Surrogate-model predictions

rutile SnO2, -1 state of N interstitial
functional: surrogate HSE06
hopping barrier for long-range diffusion: 1.68 eV

α-Al2O3, nearest-neighbor pair of a C_i interstitial and Si substituting for Al
functional: ML-HSE06
binding energy (positive if they attract) (Si_Al(+1) + C_i(+1) → Si_Al–C_i(+2)): -0.07 eV